Estimates, from a fitted model

# ML-estimated band gap [eV]; ML-estimated volume per atom [Å³]; ML-estimated bulk modulus [GPa]; ML-estimated Debye temperature [K]; ML-estimated H_V [GPa]
TlGaCl$_4$ is 4.77, 29.6, 14.5, 140, 0.63
Ba3Bi2SeO9 is 2.58, 16.68, 76, 270, 3.52
Er$_3$Sc$_9$Mn$_2$Pb$_6$O$_{26}$ is 2.75, 13.52, 130, 391, 6.5
Co$_2$PO$_3$ is 2.41, 10.92, 124, 474, 8.4
Cu3Cr2Si3O12 is 2.64, 9.97, 149, 596, 13.3
Ti$_2$Pt$_2$SnP is 0.71, 17.31, 162, 309, 7.0
K$_{1.4}$BiH$_{0.6}$NO$_5$ is 3.29, 15.17, 28.4, 228, 1.04
In1.6Cu1.03Se1.97 is 1.05, 23.9, 42.9, 200, 1.98